Approximate values: calculated results with some random noise added.

[approximate hybrid DFT (HSE06)] The complex binding energy (positive means attraction) for neutral defects for C on O's site next to W on Hf's site in HfZrO4 (Pc, an ordered alloy) is about 3.61 eV.
In approximate hybrid DFT (HSE06), the complex binding energy (positive means attraction) for neutral defects associated with B incorporated on the C sublattice adjacent to Sc incorporated on the Si sublattice in 4H-SiC (P6_3mc) (remark: B_C–Sc_Si can rearrange into a lower defect) is 1.86 eV.
Approximate hybrid DFT (HSE06) complex binding energy (positive means attraction) for neutral defects for N on S's site next to N on S's site in 2H-MoS2 (P63/mmc): about 0.59 eV.
For Mg incorporated on the Ga sublattice adjacent to S incorporated on the N sublattice in wurtzite GaN (P6_3mc), the approximate hybrid DFT (HSE06) complex binding energy (positive means attraction) for neutral defects is 3.2 eV.
As for C on N's site next to C on N's site in BN (F-43m), the complex binding energy (positive means attraction) for neutral defects with approximate hybrid DFT (HSE06) comes out at 1.26 eV.
Applied to Hf incorporated on the Si sublattice adjacent to an O vacancy in low quartz (SiO2), approximate hybrid DFT (HSE06) gives the complex binding energy (positive means attraction) for neutral defects as 0.37 eV.
The table lists the approximate hybrid DFT (HSE06) complex binding energy (positive means attraction) for neutral defects for F incorporated on the O sublattice adjacent to an Al vacancy in rhombohedral perovskite LaAlO3 (remark: the host may rearrange around F_O–v_Al(0)) as 5.25 eV.
Entry for As incorporated on the Si sublattice adjacent to a F interstitial defect in low quartz (SiO2) (remark: F_i can rearrange into a lower defect): approximate hybrid DFT (HSE06) complex binding energy (positive means attraction) for neutral defects = 4.14 eV.
The short answer is that the approximate hybrid DFT (HSE06) complex binding energy (positive means attraction) for neutral defects for Al incorporated on the Si sublattice adjacent to a Na interstitial defect in α-quartz SiO2 is 7.17 eV.
Note on C incorporated on the Ga sublattice adjacent to C incorporated on the N sublattice in wurtzite GaN: complex binding energy (positive means attraction) for neutral defects with approximate hybrid DFT (HSE06) is 3.4 eV.
This section concerns Hf on Ge's site next to interstitial H in α-quartz GeO2 (P3121), whose complex binding energy (positive means attraction) for neutral defects in approximate hybrid DFT (HSE06) is about 0.26 eV.
For reference, the approximate hybrid DFT (HSE06) complex binding energy (positive means attraction) for neutral defects for an O vacancy adjacent to a Zn vacancy in B4 ZnO is 4.53 eV.
Question: For a vacancy of Hf next to a vacancy of O in HfO2 (Pca21) (remark: the host may rearrange around v_Hf–v_O(0); v_Hf(0) can rearrange into a lower defect; the host may rearrange around v_Hf(0); v_Hf can rearrange into a lower defect), what is the complex binding energy (positive means attraction) for neutral defects in approximate hybrid DFT (HSE06)? Answer: about 6.65 eV.
Our approximate hybrid DFT (HSE06) estimate of the complex binding energy (positive means attraction) for neutral defects for Si on Al's site next to interstitial H in zinc-blende AlAs (F-43m) is 1.7 eV.
For reference, the approximate hybrid DFT (HSE06) complex binding energy (positive means attraction) for neutral defects for a N substitutional adjacent to a S substitutional in c-Si is about 2.76 eV.
